Values estimated by a neural network for known or invented materials (not simulated directly)

With ML-r²SCAN, we obtain for I in Rh at 900 K a segregation free energy at grain boundaries (ΔF_seg) of -1.27 eV.

With ML-r²SCAN, we obtain for amorphous SiO2/HfO2 with an oxide layer of 75% P and 25% Sn (remark: a learned potential made the glass; this method failed a lab check; the HfO2 is largely crystalline) a ΔV_T of -0.425 V.

Calculations on O_i in Ba7Hf(AlO3)6 (space group R-3, no. 148) with ML-r2SCAN with HSE06 band edges (remark: further charges may be stable) yield a (1+/0) CTL above the VBM of 0.70 eV.

With an ML model of the study of a defect (r2SCAN, against HSE06's band edges), we obtain for vanadium on the W site in WO3 (space group P21/c, no. 14) (remark: further charges may be stable) a ΔE_f of the defect at midgap under optimal growth conditions for its formation of 1.28 eV.

With ML-r2SCAN+rVV10, we obtain for amorphous S91As6Ti3 oxide (remark: a learned potential made the glass) a per-atom formation energy of -1.66 eV per atom.

With ML-r²SCAN, we obtain for a (102)-oriented Na3MnCu3Sn3Te6S2 surface (space group P21, no. 4) a surface energy of 0.26 J/m^2.

With ML-r²SCAN, we obtain for F and O on each other's sites in CsPO2F2 (space group Pnma) (charge: 0) a site-exchange energy for two neighboring atoms of 0.04 eV.

With ML-r²SCAN, we obtain for titanium gallium oxynitride glass (Ga/(Ti+Ga) = 0.39, N/(N+O) = 0.33) (remark: a learned potential made the glass) a static dielectric constant of 24.9.

Calculations on Hg0.5Mg0.5S0.8125Se0.1875/InP on Zn0.9375Mg0.0625Te(110) with ML-HSE06+SOC (remark: this method failed a lab check) yield a CBO (InP relative to Hg0.5Mg0.5S0.8125Se0.1875) of 0.13 eV.

With ML-r²SCAN, we obtain for BiGdO4 (space group C2/m, no. 12) (remark: without LO-TO splitting) a highest Γ-point phonon frequency of 657 cm-1.

Calculations on CrGe2 (space group Fddd) with ML-r²SCAN yield an intrinsic resistivity at 300 K of 85 μΩ cm.

Calculations on the (100) surface of EuPtGa (space group Pnma) with ML-r²SCAN yield a work function φ of 2.42 eV.